{"formula": "amorphous silicon zirconium calcium boron oxide (Zr/(Si+Zr+Ca+B) = 0.27, Ca/(Si+Zr+Ca+B) = 0.16, B/(Si+Zr+Ca+B) = 0.13)", "xc": "ML-r2SCAN+rVV10", "remark": "a learned potential made the glass", "formation energy [eV/atom]": -3.17}
{"formula": "FeNi2O6Sb", "sg": "Pna21, No. 33", "xc": "ML-r2SCAN+U", "remark": "without LO-TO splitting", "top optical phonon [cm⁻¹]": 736}